# Neural-network predictions for materials that may not exist (not calculations)

When Al (110) on TeO3 (11-20) is calculated with ML-r²SCAN+rVV10 (remark: this method failed a lab check), the work of separation is 6.1 J/m².
When Cs2NdYTe4 in C2 is calculated with ML-DFT-r2SCAN, the formation energy is -1.7 eV/atom.